Surrogate-model predictions

Task: estimate the ML-predicted r2SCAN meta-GGA result for vacancy-assisted diffusion of substitutional Be on Ir sites in fcc iridium.
Answer: migration barrier 1.79 eV

Q: What does ML-estimated HSE06 hybrid DFT give for vacancy-assisted diffusion of substitutional P on Hf sites in polar orthorhombic hafnium oxide (-3 charge state)?
A: The migration barrier is 2.56 eV.